| crystal | symmetry | method | ρ [g/cm³] |
|---|---|---|---|
| Bi4HTe5 | P6/m | ML-r2SCAN meta-GGA | 7.3 |
| BiCl6PbSc | P-31c | ML-r2SCAN+rVV10 | 4.2 |
| AlMoRh2 | P4/mmm | ML-r2SCAN meta-GGA | 10 |
| BiCd2O6Rb3 | C2/m | ML-r2SCAN meta-GGA | 6.6 |
| Si3O | R-3c | ML-DFT (PBEsol) | 2.5 |
| La8SnAs5 | P3 | ML-r2SCAN meta-GGA | 6.3 |
| BiMo2Nb3 | Cmmm | ML-r2SCAN meta-GGA | 10 |
| NdLu2H3O3 | Pnma | ML-r2SCAN meta-GGA | 8.3 |